Estimated by a model fitted to DFT

According to estimated HSE06, a nearest-neighbor pair of a Fe_i interstitial and an extra, interstitial Co atom in monoclinic ZrO2 has a binding energy (positive if they attract) (Co_i(+2) + Fe_i(+3) → Co_i–Fe_i(+5)) of -0.96 eV. At the surrogate HSE06 level, the 1NN complex of the Ga monovacancy with substitutional Hf on the Ga site in zinc-blende GaSb (space group F-43m) shows a binding energy of the neutral pair of 1.22 eV.